Neural-network predictions (not calculations).

ML-DFT (r2SCAN) run on Mg15Hf48CrN16 in Fmm2 finished: estimated band gap Eg = 0.00 eV